Estimates, from a fitted model

For each compound: ML-estimated bandgap [eV]; ML-estimated bulk modulus [GPa]; ML-estimated formation enthalpy [eV/atom]
ZnTl₂Se₂: 1.4 24.8 -0.49
BaMn₀.₀₃Ag₂Sn₀.₉₇Se₄ (space group I222): 1.4 34.3 -0.8
Sm₀.₂₅Gd₀.₇₅F₃: 8.5 91 -4.4
Ga1.99Sn0.01O3: 4.9 186 -2.3
Cd₃Nb₂O₈: 3.8 122 -2.2
Rb₂CdGeSe₄: 2.4 20.5 -0.9
Sr0.39Ba0.61Si2: 1.2 41.6 -0.46
Sr₂CdTe₀.₉₅Se₀.₀₅O₆: 3.8 129 -2.3
K₃MoP₀.₉₄V₀.₀₆O₇: 3.6 34.3 -2.4
In0.06Ga0.94N: 3.0 191 -0.67
HgHo₂Se₄: 1.3 63 -1.6
SnBaCs₂S₄: 3.4 21.3 -1.5
Al₅Zn₄CsTe₁₂: 2.4 26.3 -0.67
TlYbNaKSe₄: 1.3 32.9 -1.2
Ir₀.₆₇S₀.₀₄Se₁.₉₆: 0.74 96 -0.39
Ag₂CeF₂S₂O₆ (space group Cmce): 3.3 48.8 -1.9
GeSb: 0.63 40.8 -0.02
Er₀.₇Lu₀.₃VO₄: 3.7 139 -3.2
CuY₂S₄ (space group P2₁/c): 1.7 72 -1.8
Na2Cd2S3: 2.7 35.9 -1.0
As₀.₀₅N₀.₉₅: 5.8 4.83 0.47
GaAl₄Mg₂NaTe₁₀: 1.9 27.8 -0.74
W₀.₁₇Mo₀.₈₃N₂O₂F₄: 3.5 13.3 -1.5
Zr₀.₁₉Ti₀.₈₁S₃: 1.1 46.1 -1.3